Within ML-r²SCAN, rhombohedral ordered Hf0.25Zr0.75Se2(01-18) (R-3m, rhombohedral) is found to have a surface energy γ of 0.38 J/m^2.

Within ML-r²SCAN, a-CoNbB (atomic ratio Co:Nb:B = 76:6:18) (remark: a learned potential made the glass; the modulus is about 15% above a fully relaxed glass's) is found to have an elastic modulus (E) of 177 GPa.

Within ML-r²SCAN, the (101) surface of YAu (Pnma) is found to have an electron work function of 3.17 eV.

Within ML-r²SCAN, tetragonal Ti2NbIn5(101) (I4/mmm, tetragonal) is found to have an electron work function of 4.21 eV.

Within ML-r²SCAN, a pentatitanium trisilicide/gallium nitride (000-1) Schottky junction is found to have an interface energy per unit area of 0.45 J/m^2.

trigonal TlPt3Se2O6 (P-3, trigonal) was studied in ML-r2SCAN+rVV10, where its formation enthalpy equals -0.65 eV/atom.

tetragonal SrMgZn2F8 (I-4, tetragonal) was studied in ML-r2SCAN+U, where its predicted energy band gap equals 5.74 eV.

Within ML-HSE06+SOC, In0.4375Ga0.5625P/GaAs0.9375P0.0625 on GaAs(001) (remark: this method failed a lab check) is found to have a conduction band offset of GaAs0.9375P0.0625 with respect to In0.4375Ga0.5625P of -0.17 eV.

Within ML-r²SCAN, the Ca–Au antisite pair in hexagonal CaAu6Al4 (P-6m2, hexagonal) (charge: 0) is found to have an energy cost of swapping two nearby atoms of 2.05 eV.

Within ML-r2SCAN+U, Ba2CuWO6 (I4/mmm) is found to have a formation enthalpy of -2.52 eV/atom.

monoclinic BaV2CuO7 (C2/m, monoclinic) was studied in ML-r²SCAN, where its electron effective mass m* equals 11.3 mₑ.

Within ML-r²SCAN, cubic Ca4Ga2PdRh (Pa-3, cubic) is found to have a plasma frequency of 2.88 eV.